Estimates for ideal, clean interfaces

When LuIr2(110) (Fd-3m) grown on iron trigallide (101) (P42/mnm) is calculated with ML-r²SCAN+rVV10 (remark: this method failed a lab check: work of separation), the work of separation is 3.88 J m⁻².
We ran ML-r²SCAN+rVV10 on thorium mononitride (100) (Fm-3m) grown on barium molybdate (001) (I41/a) (remark: this method failed a lab check: work of separation) and found that its work of separation is 1.5 J m⁻².
When NbIr3(100) (Pm-3m) grown on titanium diboride (0001) (P6/mmm) is calculated with ML-r²SCAN+rVV10, the work of separation is 7.19 J m⁻².
When Sn(100) on MgSiN2(100) (β-NaFeO2 structure) is calculated with ML-r²SCAN+rVV10 (remark: this method failed its lab check), the work of separation is 1.23 J m⁻².